Estimated by a model fitted to DFT

WB(001) [I41/amd] on Cu15Si4(100) [I-43d] by ML-predicted r2SCAN+rVV10 → work of separation per unit area 3.62 J/m²
Hf(0001) [P63/mmc] on NbAs2(20-1) [C2/m] by ML-predicted r2SCAN+rVV10 → work of separation per unit area 3.69 J/m²
CuAu(001) [P4/mmm] on NdAlO3(11-20) [R-3c] by ML-predicted r2SCAN+rVV10 (remark: this method failed a lab check: work of separation) → work of separation per unit area 1.35 J/m²
Mo5Ge3(101) [I4/mcm] on Ta2N(10-10) [P-31m] by ML-predicted r2SCAN+rVV10 → work of separation per unit area 4.61 J/m²
WC(10-11) [P-6m2] on CdTe(110) [F-43m] by ML-predicted r2SCAN+rVV10 (remark: this method failed a lab check: work of separation) → work of separation per unit area 1.51 J/m²
Ni3B(010) [Pnma] on FeNi3(111) [Pm-3m] by ML-predicted r2SCAN+rVV10 → work of separation per unit area 4.96 J/m²
KGa3(112) [I-4m2] on SiC(100) [F-43m] by ML-predicted r2SCAN+rVV10 → work of separation per unit area 3.07 J/m²
Fm-3m YP(100) on Pnma CaZrO3(010) by ML-predicted r2SCAN+rVV10 (remark: this method failed a lab check: work of separation) → work of separation per unit area 1.91 J/m²
Os(0001) on ThO2(111) (fluorite structure) by ML-predicted r2SCAN+rVV10 (remark: this method failed a lab check: a work of adhesion's change between two substrates) → interface separation energy 1.21 J/m²
Al6Ge5(10-11) [R-3c] on Nb2O5(100) [C2/c] by ML-predicted r2SCAN+rVV10 → work of separation per unit area 1.37 J/m²
P4/nmm ZrSiSe(001) on Pm-3n V3Sn(111) by ML-predicted r2SCAN+rVV10 → work of separation per unit area 1.53 J/m²
Na2HgO2(001) [I4/mmm] on PbI2(0001) [P63mc] [4H polytype] by ML-predicted r2SCAN+rVV10 → work of separation per unit area 0.2 J/m²
LiCl(100) [Fm-3m] on NdBO3(101) [Pnma] by ML-predicted r2SCAN+rVV10 → work of separation per unit area 0.63 J/m²
Ta5Ge3(110) [I4/mcm] on Nb2C(100) [Pnma] by ML-predicted r2SCAN+rVV10 → work of separation per unit area 4.67 J/m²
NiAl(110) on top of B-terminated NbB2(0001) by ML-predicted r2SCAN+rVV10 (remark: this method has passed no lab check, and failed one on pairs that react) → interface separation energy 3.33 J/m²
P-3m1 Ta2C(01-11) on P-6m2 NbN(10-12) by ML-predicted r2SCAN+rVV10 → work of separation per unit area 3.72 J/m²
MoP2(010) [Cmc21] on TaB(010) [Cmcm] by ML-predicted r2SCAN+rVV10 → work of separation per unit area 3.79 J/m²
ZrRh3(110) [Pm-3m] on ScPt3(100) [Pm-3m] by ML-predicted r2SCAN+rVV10 → work of separation per unit area 4.48 J/m²
IrO2(100) [P42/mnm] on AlTaO4(010) [Pbcn] by ML-predicted r2SCAN+rVV10 (remark: this method failed a lab check: work of separation) → work of separation per unit area 1.51 J/m²
Rh(001) on top of MoSi2(001) by ML-predicted r2SCAN+rVV10 (remark: this method has passed no lab check, and failed one on pairs that react) → interface separation energy 5.53 J/m²
Fe3O4(100) [Fd-3m] on ZrAl3(001) [I4/mmm] by ML-predicted r2SCAN+rVV10 → work of separation per unit area 2.68 J/m²
MoS2(0001) [P63/mmc] on PtF4(100) [Fdd2] by ML-predicted r2SCAN+rVV10 → work of separation per unit area 0.51 J/m²
I4/mcm Ta2B(001) on I4/mmm Ba2SnO4(001) by ML-predicted r2SCAN+rVV10 (remark: this method failed a lab check: work of separation) → work of separation per unit area 0.99 J/m²
CoSi(110) [P213] on Au(111) [Fm-3m] by ML-predicted r2SCAN+rVV10 → work of separation per unit area 2.45 J/m²